Estimates, from a fitted model

For each compound: ML-estimated lattice thermal conductivity κ_L [W/(m K)]; ML-estimated heat of formation [eV/atom]; ML-estimated volume per atom V₀ [Å³]; ML-estimated θ_D [kelvins]
CuAl6S9 is 5.0, -1.2, 17.9, 440
CoNb0.774SbV0.086 is 3.61, -0.34, 17.5, 360
CaSn2Sb2 is 1.79, -0.43, 30, 212
LuSnRu is 4.27, -0.62, 19.9, 264
I4ZnBi2 is 0.423, -0.48, 39, 111
NiSn0.93Ge0.07 is 3.64, -0.28, 16.6, 313
HfNiSb is 4.41, -0.67, 17.4, 284
Li3AlP2S8 is 2.30, -1.0, 21, 311
Im-3 ReAuSb6 is 1.26, -0.02, 26, 192
Ba0.92Fe3.85Hf0.15Sb12.04 is 1.69, -0.22, 23, 292
Ca3.81Sm0.19Bi3 is 0.86, -1.0, 32, 177
Li2HgSnTe4 is 0.77, -0.53, 31, 156
Ga3GeSbTe7 is 0.86, -0.33, 31, 180
InAlGe2 is 3.26, -0.02, 22, 233
Pr4PtSO7 is 3.24, -3.0, 15.5, 350
CoSi0.77Ge0.23 is 6.5, -0.42, 11.4, 544
Ta0.162Ni0.648CoSb is 3.61, -0.22, 15.8, 341
SrAg0.1Cu1.66As2 is 1.67, -0.60, 19.4, 259
KYTe2 is 2.27, -1.6, 35, 200
Co3SnSb is 2.88, -0.12, 15.1, 295
Sr0.08Ba4.92Al2Sb6 is 0.74, -1.0, 36, 190
TaMg2Bi2 is 2.15, -0.18, 25, 179
RuGe0.14Sb2Te0.86 is 1.29, -0.28, 24, 244
Sn0.09Pb0.91S is 1.11, -0.50, 26, 199